Surrogate-model predictions for known or invented materials:

ML-r2SCAN meta-GGA gives NiSn4 in P4/mbm a plasma energy ħω_p of 5.88 eV.
ML-HSE06 on a learned potential's paths gives V(Sc) migration in ScTaO4 in P2/c (ion charge: 3, path: the easiest) a migration energy ΔEm of 2.35 eV.
ML-r2SCAN meta-GGA predicts that MgNiSnTe4 in Imma (at 300 kelvin) has a lattice thermal conductivity κ_pure of isotopically pure material of 3.13 W/m-K.
ML-r2SCAN with HSE06 band edges predicts that F on O's site in SrMoO4 in I41/a (remark: further charges may be stable) has a (+/0) CTL above the VBM of 3.77 eV.
ML-r2SCAN+rVV10 gives Co(0001) on B-ended Mo2B(001) (CuAl2 structure) (remark: this method failed a lab check) a work of separation of 4.55 J m-2.
ML-GW (G0W0 from r2SCAN) predicts that Be3AlIn3As4P2 in C2 has an estimated bandgap energy of 2.03 eV.
ML-r2SCAN+rVV10 with HSE06 band edges gives the Sc2Si2O7 (110)/NiAl (110) interface an n-type Schottky barrier of 1.79 eV.
ML-r2SCAN meta-GGA predicts that Ba3Pt4Zn4 in I-43m has a bulk elastic modulus of 77 GPa.
ML-r2SCAN meta-GGA gives Ca4SnO6 in R-3c a Tr(κL)/3 of the isotopically pure material at room temperature (BTE, r2SCAN functional) of 2.80 W/m-K.
ML-r2SCAN+rVV10 predicts that Lu13Zr15N29 in Cm has a bulk elastic modulus of 219 GPa.
ML-r2SCAN+rVV10 gives Sc6GaS4 in Cmcm a rigidity modulus of 52 GPa.
ML-DFT (PBEsol) gives RbNi4As3 in P4/mmm an electron-phonon resistivity at 300 K of 28.1 μΩ·cm.